Estimates from a network trained on simulations for real and hypothetical materials.

With ML-r2SCAN+D4, we obtain for Ra4SeSb in #65 a K_0 of 16.1 GPa. Calculations on the interface of InAlP (In content 62.5%) with Ge, coherently strained to (001)-oriented In0.25Al0.75P with ML-HSE06 with spin–orbit coupling (remark: this method failed a lab check) yield an E_c(Ge) - E_c(In0.625Al0.375P) of -0.10 eV. Calculations on Sr6PtN in #12 with ML-r2SCAN meta-GGA yield a K_0 of 20.1 GPa. With ML-r2SCAN meta-GGA, we obtain for a neutral O vacancy in Y2CuFeO5 in P31m (O-rich) a defect formation energy of 4.41 eV. Calculations on neutral V_Te in Ca9S2Te6 in #14 (Te-rich) with ML-r2SCAN+rVV10 yield a defect formation energy of 4.40 eV. Calculations on the (20-1) surface of Na3BO3 in P21/m with ML-r2SCAN meta-GGA yield a surface formation energy of 0.51 J/m^2. With ML-r2SCAN meta-GGA, we obtain for Ba3Au4Sn4 in #71 a plasma energy of 3.38 eV. Calculations on trigonal MgBr2 (0001) on orthorhombic Ta3N5 (110) with ML-r2SCAN+rVV10 with HSE06 band edges yield an E_v(MgBr2) - E_v(Ta3N5) of -2.12 eV. Calculations on the CoAl (110)/SiO2 (101) (α-cristobalite structure) interface with ML-r2SCAN+rVV10 with HSE06 band edges yield a Schottky barrier to the conduction band of 3.92 eV. Calculations on amorphous Co32Zr22Fe18Si28 with ML-r2SCAN meta-GGA (remark: a learned potential made the glass; the modulus is about 15% above a fully relaxed glass's) yield an E of 154 GPa. With ML-HSE06 with spin–orbit coupling, we obtain for the interface of InAlP (In content 25%) with Ge, coherently strained to (001)-oriented GaAs0.625P0.375 (remark: this method failed a lab check) an E_c(Ge) - E_c(In0.25Al0.75P) of 0.20 eV. With ML-HSE06 with spin–orbit coupling, we obtain for the interface of In0.0625Al0.8125Ga0.125P with AlAs, coherently strained to (001)-oriented In0.625Ga0.375As (remark: this method failed a lab check) an E_c(AlAs) - E_c(In0.0625Al0.8125Ga0.125P) of 0.27 eV. With ML-r2SCAN+rVV10, we obtain for the hexagonal TaS2 (0001)/cubic GeTe (110) interface (remark: this method failed a lab check) a work of separation W_sep of 0.39 J/m^2. Calculations on a RhO2/F-terminated diamond (001) Schottky contact with ML-r2SCAN with HSE06 band edges (remark: this method failed a lab check) yield a Schottky barrier to the conduction band of 2.49 eV. Calculations on Au in Ni at 550 K with ML-r2SCAN meta-GGA yield a free energy change per solute atom on segregation from the bulk to grain boundaries of -0.61 eV. With ML-HSEsol, we obtain for K2AgNbS4 in #70 (remark: without LO-TO splitting) an ω_max(Γ) of 457 cm-1.